Surrogate-model predictions

Task: estimate the estimated hybrid DFT (HSE06) result for the Mg-vacancy pair (Mg$_{\mathrm{Hf}}$–Va$_{\mathrm{Hf}}$) in HZO (HfZrO$_4$) in Pc, #7 (alloy with ordered site occupancy).
Answer: binding energy (energy cost of separating the pair) for Fermi energy at the conduction band edge -0.9 eV

Q: What does ML-hybrid DFT (HSE06) give for the Mg-Sn pair (Mg$_{\mathrm{Al}}$–Sn$_{\mathrm{Al}}$) in wurtzite aluminum nitride (remark: shallow levels aren't counted)?
A: The E(+1/0) - E$_{VBM}$ is 0.23 eV.

Q: What does ML-estimated hybrid DFT (HSE06) give for He hopping between interstitial positions in β-silicon nitride in P6$_3$/m, #176 (2+ charge state)?
A: The migration barrier is 0.33 eV.

Task: estimate the ML-predicted hybrid DFT (HSE06) result for the F-Ni pair (F$_{\mathrm{Si}}$–Ni$_{\mathrm{i}}$) in zinc-blende silicon carbide.
Answer: binding energy (energy cost of separating the pair) for F$_{\mathrm{Si}}^{-1}$ + Ni$_{\mathrm{i}}^{0}$ ⇌ (F$_{\mathrm{Si}}$–Ni$_{\mathrm{i}}$)$^{-1}$ 2.01 eV

Q: What does ML-predicted hybrid DFT (HSE06) give for the La-N pair (La$_{\mathrm{Hf}}$–N$_{\mathrm{i}}$) in m-hafnia?
A: The binding energy (energy cost of separating the pair) for La$_{\mathrm{Hf}}^{-1}$ + N$_{\mathrm{i}}^{-3}$ ⇌ (La$_{\mathrm{Hf}}$–N$_{\mathrm{i}}$)$^{-4}$ is -0.17 eV.

Q: What does ML-estimated hybrid DFT (HSE06) give for Sn on Ga's site next to Te on N's site in wurtzite GaN in P63mc?
A: The binding energy (energy cost of separating the pair) for Fermi energy at the conduction band edge is -0.72 eV.

Task: estimate the ML-hybrid DFT (HSE06) result for Se on O's site next to a vacancy of Al in alpha-Al2O3 in R-3c.
Answer: binding energy (energy cost of separating the pair) for Se$_{\mathrm{O}}^{+2}$ + Va$_{\mathrm{Al}}^{+1}$ ⇌ (Se$_{\mathrm{O}}$–Va$_{\mathrm{Al}}$)$^{+3}$ 6.16 eV

Task: estimate the ML-estimated hybrid DFT (HSE06) result for F on O's site next to interstitial N in hexagonal La2O3 in P-3m1 (remark: shallow levels aren't counted).
Answer: E(0/-1) - E$_{VBM}$ 4.75 eV

Q: What does surrogate hybrid DFT (HSE06) give for the Ag-P pair (Ag$_{\mathrm{Si}}$–P$_{\mathrm{Ge}}$) in zinc-blende SiGe (alloy with ordered site occupancy) (remark: shallow levels aren't counted)?
A: The E(+1/0) - E$_{VBM}$ is 0.03 eV.

Task: estimate the ML-DFT (r2SCAN) result for Ti migration by the vacancy mechanism in Si in Fd-3m (diamond-cubic, on Si's site, paired with a vacancy of Si, charge -1).
Answer: migration barrier 1.79 eV

Q: What does ML-predicted hybrid DFT (HSE06) give for the C-Be pair (C$_{\mathrm{O}}$–Be$_{\mathrm{i}}$) in monoclinic gallium(III) oxide?
A: The binding energy (energy cost of separating the pair) for neutral pair from neutral constituents is 3.52 eV.

Q: What does surrogate DFT (r2SCAN) give for Si migration by the interstitial mechanism in AlAs in F-43m (zinc-blende, charge 0)?
A: The migration barrier is 0.98 eV.

Q: What does estimated DFT (r2SCAN) give for diffusion of O-site Se via O vacancies in α-quartz germania in P3$_1$21, #152 (2+ charge state)?
A: The migration barrier is 2.91 eV.

Q: What does ML-predicted hybrid DFT (HSE06) give for vanadium hopping between interstitial positions in wurtzite zinc oxide in P6$_3$mc, #186 (1+ charge state)?
A: The migration barrier is 1.06 eV.

Q: What does ML-estimated hybrid DFT (HSE06) give for the Be-Si pair (Be$_{\mathrm{In}}$–Si$_{\mathrm{O}}$) in c-indium(III) oxide (remark: shallow levels aren't counted)?
A: The E(+3/+1) - E$_{VBM}$ is 2.33 eV.

Q: What does ML-predicted hybrid DFT (HSE06) give for the Al-Cl pair (Al$_{\mathrm{In}}$–Cl$_{\mathrm{i}}$) in cubic indium phosphide in F$\bar{4}$3m, #216 (remark: shallow levels aren't counted)?
A: The E(+1/-1) - E$_{VBM}$ is 0.89 eV.